Machine-learning estimates, not calculations

Compound, Method, Work of separation [J/m²]
Pm-3n Nb3Te(110) on Pm-3m Fe4N(110), ML-estimated r2SCAN+rVV10, 4.26
Fd-3m MgSc2S4(110) on C2/m SrBi2O4(100), ML-estimated r2SCAN+rVV10, 0.53